Estimates, from a fitted model

ML-estimated specific electrical resistance [μΩ-cm]:
Ca3Ag3Sb2As5, 67
La0.98Ho0.02, 77
Ta0.9Al3Sc0.1, 43.2
Fe3NiCd, 30.9
MgPtNi, 24.7
Ni2Ge0.4Sn0.6, 33.2
Y2Si2NiRh4, 76
Nb0.94Gd0.06C, 76
GdNi2Ge, 81
CsEu(CoAs)4, 109
V2Co, 80
In2Cu3Se3S3, 130
LuCo2B2C (I4/mmm), 42.4
PtCoF2 (R-3m), 6.7
Ca5Sn3, 121
SiTi3N, 63